All results below come from a machine-learned surrogate that estimates what the named method would give; none is a calculation or measurement. Some random noise has been added.

In the case of the Ta/Ge(111) interface with boron at a site normally held by Ge (remark: an idealized interface), the segregation energy per dopant atom from ML-r²SCAN is -1.3 eV.
For an interstitial sulfur atom attached to the vacancy-dopant cluster AlV in diamond cubic Si (Fd-3m), the sequential binding energy (energy with which the preformed neutral cluster holds one further neutral interstitial) expected from ML-HSE06 is 5.2 eV.
Next is the nearest-neighbour configuration of one zinc atom adsorbed on the sheet and the manganese adatom in ML MoSe2, where ML-HSE06 puts the neutral complex binding energy at 1.5 eV.
Question: For the Sc(0001)/Ta-terminated CuAl2-type Ta2B(001) junction incorporating carbon impurities at 5.0e14 cm⁻² (remark: not checked against measurements), what is the relaxed work of adhesion in ML-r²SCAN? Answer: 3.08 J m⁻².
If ML-r²SCAN is used for one tellurium atom in place of a host Si atom located at the SiGe(001)/Pd boundary (remark: an idealized interface), the resulting segregation energy (dopant energy at the best interface site minus that inside the semiconductor) is -1.8 eV.
System: an oxygen vacancy defect next to a platinum interstitial in fluorite CeO₂; functional: ML-HSE06; binding energy (positive if they attract) (between neutral defects): about 1.66 eV.
What does ML-r²SCAN give for the segregation energy per atom (most stable interface position minus a position inside the semiconductor) of the F_i defect sitting between the Hf5Si3 (Mn5Si3 type) film and the Ge(001) surface (remark: an idealized interface)? about -0.8 eV.
